These calculated values have been blurred a little, so none is exact.

Approximate DFT-HSE06 metastable transition level above valence band (-3/-4) for the fluorine–silicon complex ($\mathrm{F_{O}}$–$\mathrm{Si_{Hf}}$) in o-hafnium dioxide (Pca2$_1$, No. 29) (remark: some electrons of F_O–Si_Hf(-3) may be the host's own): about 5.31 eV.
As for the nitrogen–hydrogen complex ($\mathrm{N_{O}}$–$\mathrm{H_{i}}$) in disilicon dinitride oxide (Cmc2$_1$, No. 36), the transition level above valence band (0/-2) with approximate DFT-r2SCAN comes out at about 4.34 eV.
In the case of the molybdenum ditelluride monolayer/magnesium(0001) interface, the unrelaxed work of separation from approximate r2SCAN+rVV10 is 0.4 J/m².
Question: For $\mathrm{Mn_{i}}$ diffusion in ordered ferroelectric hafnium zirconate (neutral, unpaired electrons: 1) (remark: If the spin changes on the way, to 3 unpaired electrons, the barrier in r2SCAN could be as low as 1.76 eV; If the spin changes on the way, to 3 unpaired electrons, the barrier in HSE06 could be as low as 1.50 eV), what is the migration barrier (along [1 0 0]) in approximate DFT-HSE06? Answer: about 2.5 eV.
Method: approximate DFT-r2SCAN; property: segregation energy (from the interior of Ge); structure: interstitial Li at the Ge/Si(110) interface (1.59×10¹⁴ per cm²); value: about -0.1 eV.
The approximate DFT-r2SCAN prediction for the segregation energy (from the interior of Si) of O as an interstitial at the interface of Si0.5Ge0.5 on Si(111) (1.95×10¹⁴ per cm²) (remark: the alloy is an ordered stand-in) is about -0.28 eV.
Based on approximate DFT-HSE06, the transition level above valence band (+1/0) for Hf on Al's site next to Zr on Al's site in alpha-Al2O3 (R-3c) is estimated at 5.21 eV.
The entry for diffusion of the $\mathrm{Ta_{Ru}}$-$\mathrm{V_{Ru}}$ complex in hcp elemental ruthenium records the approximate DFT-r2SCAN solute-vacancy binding energy (positive if they attract) as about 0.2 eV.
The work of separation that approximate r2SCAN+rVV10 assigns to tetragonal iron platinum (101) on a rhombohedral bismuth(0001) substrate is 1.2 J/m².
Within the approximate HSE06 with spin–orbit coupling approximation, the hole barrier from the first layer into the second for Al$_{0.3125}$Ga$_{0.6875}$As$_{0.3125}$P$_{0.6875}$/GaAsP (P fraction 0.875) grown on GaP(001) takes the value 0.15 eV.
The approximate DFT-HSE06 result for the metastable transition level below conduction band (0/-1) of the hafnium–vacancy complex ($\mathrm{Hf_{Ga}}$–$\mathrm{V_{Ga}}$) in β-gallia (C2/m, No. 12) (remark: Hf_Ga–v_Ga can rearrange into a lower defect) is about 1.92 eV.
In the approximate r2SCAN (VASP, unrelaxed, k points: 2) description of B for Si in plane 2 (site 2, with 1 Ti and 4 Si as neighbours) at a contact of amorphous Ti0.50Si0.50 on Si, sample 26, the shift of the electron barrier is about 0.13 eV.
Checked the approximate r2SCAN+rVV10 with HSE06 band edges conduction offset (film less substrate) for the hexagonal InGaO$_3$(0001)/trigonal MgAl$_2$C$_2$(0001) interface and got about -2.18 eV.
The approximate DFT-HSE06 value of the transition level above valence band (-1/-2) for the zinc–zinc complex ($\mathrm{Zn_{Sn}}$–$\mathrm{Zn_{Sn}}$) in rutile tin(IV) oxide (P4$_2$/mnm, No. 136) (remark: the host may rearrange around Zn_Sn–Zn_Sn(-1); the host may rearrange around Zn_Sn–Zn_Sn(-2)) is about 1.93 eV.
We report the approximate HSE06 with spin–orbit coupling electron barrier from the first layer into the second for In0.25Ga0.75P/In0.125Al0.875P on In0.25Ga0.75P(001) as about -0.48 eV.
According to approximate DFT-HSE06, the migration barrier (in all three dimensions) for Fe migration by the interstitial mechanism in In2O3 (Ia-3, bixbyite, charge +3, unpaired electrons: 5) equals 1.46 eV.
If you need the unrelaxed work of separation for the α-In$_2$Se$_3$ monolayer (tetrahedral indium down)/tantalum(111) interface (remark: the sheet didn't stay whole), approximate r2SCAN+rVV10 gives about 5.6 J/m².
